# Machine-learning estimates for known or invented materials (not simulated directly)

Tl2Sc2PaSe6 (space group C2/m); ML-r2SCAN+rVV10; electron effective mass 1.9 electron masses
MgPo2N2Cl4 (space group P-1); ML-r2SCAN+rVV10; hole mass 1.9 m_e
rhombohedral AgF<sub>3</sub>Ni (space group No. 167); ML-hybrid DFT (HSE06); electronic permittivity 2.8
bcc tungsten, dilute solid solution of iron; ML-DFT (r2SCAN); heat of solution from its element 1.0 eV
largely disordered Lu<sub>3</sub>Mn/a-HfSiO<sub>4</sub>; ML-DFT (r2SCAN) (remark: a learned potential made the glass; this method failed a lab check); effective work function 3.7 eV
Sn (100)–YF<sub>3</sub> (001) (β-YF3 type) interface; ML-r2SCAN+rVV10 (remark: this method failed a lab check); work of separation 0.4 J/m²
SrCu5P2 (space group Immm); ML-DFT (r2SCAN); shear modulus 46 GPa
hexagonal Mn<sub>3</sub>SZr<sub>5</sub> (space group No. 193); ML-DFT (r2SCAN); plasma frequency 1.9 eV
ML GaS on a Hf (10-10) electrode; ML-r2SCAN+rVV10; unrelaxed work of separation 6.1 J/m²
monoclinic Cu<sub>2</sub>GeHgS<sub>3</sub>Te (space group No. 8), iron on the copper site; an ML model of the study of a defect (r2SCAN, against HSE06's band edges) (remark: further charges may be stable); defect's formation energy in mid-gap, under the growth that favours it 0.4 eV
orthorhombic YF<sub>3</sub> (010)/cubic SrF<sub>2</sub> (111); ML-r2SCAN+rVV10 with HSE06 band edges; valence offset (film less substrate) -0.5 eV
Ca<sub>0.5</sub>Pb<sub>0.5</sub>Zr<sub>0.5</sub>Hf<sub>0.5</sub>O<sub>3</sub>/KNbO<sub>3</sub> heterojunction grown on Ba<sub>0.5</sub>Pb<sub>0.5</sub>Zr<sub>0.5</sub>Sn<sub>0.5</sub>O<sub>3</sub>(001); an ML model of a dielectric-dependent hybrid + spin-orbit coupling (remark: this method failed a lab check); electron barrier from the first layer into the second -2.5 eV
K(110) on TiO2(100) (rutile structure); ML-r2SCAN+rVV10 with HSE06 band edges; electron barrier 0.2 eV
Si0.4375Ge0.5625/Si0.875Ge0.125 on Ge(110); ML-HSE06 + spin-orbit coupling (remark: this method failed a lab check); hole barrier from the first layer into the second 0.2 eV
tetragonal CoO<sub>7</sub>Rb<sub>2</sub>V<sub>2</sub> (space group No. 113); ML-HSE06, on the structure from r2SCAN+U; electronic permittivity 2.9
a-Te<sub>0.56</sub>S<sub>0.21</sub>Ga<sub>0.16</sub>Sb<sub>0.07</sub>; ML-hybrid DFT (HSE06) (remark: a learned potential made the glass); estimated gap without tail states 1.4 eV
tetragonal AsSc<sub>4</sub>Te<sub>3</sub> (space group No. 139), neutral vacant scandium site, under scandium-rich conditions; ML-r2SCAN+rVV10; formation energy 0.6 eV
I4/mmm TiAl3(001) on P-3m1 La2O2S(0001); ML-r2SCAN+rVV10 with HSE06 band edges (remark: this method failed a lab check); electron barrier 0.8 eV
ML Sb<sub>2</sub>Te<sub>3</sub> on a Zn (10-10) electrode; ML-r2SCAN+rVV10; unrelaxed work of separation 0.4 J/m²
β-AlIn0.25Ga0.75O3/β-Al0.25In0.5Ga1.25O3 on β-Ga2O3(001); an ML model of a dielectric-dependent hybrid + spin-orbit coupling (remark: this method failed a lab check); electron barrier from the first layer into the second -0.7 eV
tetragonal BeF<sub>5</sub>Rb<sub>3</sub> (space group No. 140); ML-DFT (r2SCAN); static dielectric constant 6.5
monoclinic La<sub>2</sub>O<sub>6</sub>PdSi (space group No. 15); ML-DFT (r2SCAN); formation energy -2.9 eV per atom
orthorhombic HfLa<sub>3</sub>N<sub>4</sub> (space group No. 65), neutral vacant hafnium site, under hafnium-rich conditions; ML-DFT (r2SCAN); formation energy 4.7 eV
rhombohedral NNi<sub>2</sub>Pt<sub>2</sub> (space group No. 166), (01-12) surface plane; ML-DFT (r2SCAN); surface energy 1.5 J/m²